# Output of a DFT surrogate for real and hypothetical materials (not calculations)

| formula | space group | functional | compression modulus [GPa] |
|---|---|---|---|
| ScTa2Nb9Au2C8 | P3m1 | ML-PBEsol | 236 |
| VPd3P2 | C2/m | ML-LDA | 201 |
| Rh2S6SiZn | #14 | ML-r2SCAN+rVV10 | 82 |
| AgNb3O4 | #186 | ML-r2SCAN | 207 |
| As3LaTh2 | #12 | ML-r2SCAN+rVV10 | 95 |
| Ca2RhZn3 | #185 | ML-r2SCAN | 65 |
| Ra4Sb4Te7S7 | P21/m | ML-r2SCAN+rVV10 | 26.8 |
| PtGe | P63/mmc | ML-PBEsol | 169 |
| PtRu2 | #164 | ML-r2SCAN | 314 |
| C2InNb4P | #187 | ML-r2SCAN | 192 |
| CuNiO3 | Cmmm | ML-r2SCAN+U | 194 |
| La5ScTe8 | #82 | ML-r2SCAN+rVV10 | 57 |
| Cs2Fe2MnO10V2 | #166 | ML-r2SCAN+U | 68 |
| BeCaSb4 | #6 | ML-r2SCAN+rVV10 | 40.9 |
| Cr2Sr2Zn3 | #8 | ML-r2SCAN | 41.6 |
| La2S10ScZr4 | #12 | ML-r2SCAN | 75 |